Estimates from a network trained on simulations (not first-principles results):

When CrH2P3O10 in P21/c is calculated with ML-r2SCAN+U shifted to the HSE06 gap, the predicted absorption threshold measured from the band-gap energy is 0.118 eV.

We ran ML-r2SCAN+rVV10 shifted to the HSE06 gap on C6H10F6O2 in P21/c and found that its predicted absorption threshold measured from the band-gap energy is 0.260 eV.

When C10H10N2NaO4ReS2 in P-1 is calculated with ML-r2SCAN+rVV10 shifted to the HSE06 gap, the predicted absorption threshold measured from the band-gap energy is 0.045 eV.

We ran ML-r2SCAN shifted to the HSE06 gap on RuSnO(BO3) in Pnma and found that its predicted absorption threshold measured from the band-gap energy is 0.132 eV.

We ran ML-r2SCAN shifted to the HSE06 gap on Y3Al2InGa6S18 in P63mc and found that its predicted absorption threshold measured from the band-gap energy is 0.235 eV.

We ran ML-r2SCAN shifted to the HSE06 gap on K3HfSbPt3S8 in P21 and found that its predicted absorption threshold measured from the band-gap energy is 0.173 eV.

When C12H12Sc2N2O16 in P-1 is calculated with ML-r2SCAN+rVV10 shifted to the HSE06 gap, the predicted absorption threshold measured from the band-gap energy is 0.072 eV.

We ran ML-r2SCAN+rVV10 shifted to the HSE06 gap on C12H16ClN5O2S in P-1 and found that its predicted absorption threshold measured from the band-gap energy is 0.047 eV.

When the magnesium gold fluoride MgAu2F8 in P21/c is calculated with ML-r2SCAN shifted to the HSE06 gap, the predicted absorption threshold measured from the band-gap energy is 0.227 eV.

We ran ML-r2SCAN+rVV10 shifted to the HSE06 gap on C10H12N2O7 in P1 and found that its predicted absorption threshold measured from the band-gap energy is 0.088 eV.

When the actinium aluminum chromium oxide Ac3Al2CrO9 in P-3m1 is calculated with ML-r2SCAN+U shifted to the HSE06 gap, the predicted absorption threshold measured from the band-gap energy is 0.593 eV.

When Rb2NaGa2(PO4)3 in P21/c is calculated with ML-r2SCAN shifted to the HSE06 gap, the predicted absorption threshold measured from the band-gap energy is 1.006 eV.

We ran ML-r2SCAN shifted to the HSE06 gap on Sr4Cd8Si9O30 in C2 and found that its predicted absorption threshold measured from the band-gap energy is 0.663 eV.

We ran ML-r2SCAN+rVV10 shifted to the HSE06 gap on Ge2Bi3Pb3O7F5 in P3m1 and found that its predicted absorption threshold measured from the band-gap energy is 0.416 eV.

When Sr9H14N3O10S3Y in P-1 is calculated with ML-r2SCAN+rVV10 shifted to the HSE06 gap, the predicted absorption threshold measured from the band-gap energy is 0.201 eV.

When the barium cadmium chloride BaCd3Cl8 in R-3m is calculated with ML-r2SCAN+U+rVV10 shifted to the HSE06 gap, the predicted absorption threshold measured from the band-gap energy is 0.336 eV.

We ran ML-r2SCAN+U shifted to the HSE06 gap on the hafnium magnesium manganese fluoride Hf3Mg2Mn4F24 in Cm and found that its predicted absorption threshold measured from the band-gap energy is 0.902 eV.

We ran ML-r2SCAN shifted to the HSE06 gap on H2Mn2SnO6 in C2/m and found that its predicted absorption threshold measured from the band-gap energy is 0.230 eV.

We ran ML-r2SCAN+rVV10 shifted to the HSE06 gap on Si3H7RbN8O4 in P-1 and found that its predicted absorption threshold measured from the band-gap energy is 0.387 eV.

When Ca3Cd3Br5Cl7 in Ima2 is calculated with ML-r2SCAN+rVV10 shifted to the HSE06 gap, the predicted absorption threshold measured from the band-gap energy is 0.303 eV.

When Be2AlO2N in P-3m1 is calculated with ML-r2SCAN shifted to the HSE06 gap, the predicted absorption threshold measured from the band-gap energy is 0.319 eV.

We ran ML-r2SCAN+rVV10 shifted to the HSE06 gap on the thallium lead bromide Tl4PbBr6 in R-3c and found that its predicted absorption threshold measured from the band-gap energy is 0.123 eV.

We ran ML-r2SCAN+U shifted to the HSE06 gap on KZnF3 in Pm-3m and found that its predicted absorption threshold measured from the band-gap energy is 1.765 eV.

We ran ML-r2SCAN shifted to the HSE06 gap on Ra2AmSbO6 in R-3m and found that its predicted absorption threshold measured from the band-gap energy is 0.122 eV.